Estimates, from a fitted model

Columns: ML-estimated total thermal conductivity [W/(m K)]; ML-estimated shear modulus μ [GPa]; ML-estimated Young's modulus [GPa]; ML-estimated Debye temperature [K]
NaLi2P: 4.1, 28.5, 67, 530
ErScO3: 2.8, 91, 230, 510
MgIr₂(PO₅)₂: 4.9, 59, 155, 440
ZnO₀.₇₉S₀.₂₁: 11, 40.4, 107, 390
Ag3SbSe3: 0.26, 6.8, 18.4, 120
KCrTe₂ (R3̄m): 1.9, 21.7, 53, 210
Cd₂Si: 7.4, 33.3, 83, 270
Fe2Pt2O7: 14, 86, 228, 440
Tl₃SbCl₆ (P4₂/m): 0.35, 7.1, 18.2, 130
Cu₀.₇₅Ag₀.₁₉Tl₀.₀₁InTe₂ (I4̄2d): 1.9, 18.0, 48.0, 190
BeSnP₂: 19, 52, 125, 440
Ba₂NiTe₄I₂O₁₀: 1.1, 19.8, 50.1, 210
Mg₀.₆₃Fe₀.₃₇S: 2.4, 31.5, 83, 360
CsLaTi2O6 (Pm-3m): 2.4, 83, 206, 450
Ho₆MoS₁₂: 1.3, 36.7, 93, 290
Ta₄Hg₄Te₅Se₁₃: 0.65, 17.2, 43.1, 150
Hf₃Se₄Cl: 2.4, 31.0, 78, 210
Se₄PtP: 4.1, 14.6, 36.2, 170
Cs₃Bi₂I₆Br₃ (P3̄m1): 0.21, 6.7, 17.1, 110
Cs₂Ga₂AgIrS₆: 0.78, 15.1, 39.5, 190
Mg₂ZnTe₃: 3.6, 14.9, 39.9, 200
Li₆Ga₂SbSeF₁₃: 1.3, 23.5, 59, 360
NbTl₃Se₄: 0.35, 8.1, 22.1, 120
ZnO₀.₉₉S₀.₀₁: 30, 44.5, 117, 430
Na₃LiTe₂: 1.6, 13.4, 32.5, 220
Ba₀.₃₆La₀.₆₄B₆: 55, 145, 331, 790
Ga₂ZrS₅: 2.3, 23.8, 62, 290
Dy₃Al₅O₁₂: 9, 111, 275, 640
hydrogen selenide (Pbcm): 4.0, 4.52, 11.3, 170
Ba3In2As4: 1.1, 22.7, 57, 210
SrScPbS3F: 1.2, 33.9, 85, 270
V₆AgTe₆: 1.9, 23.0, 59, 190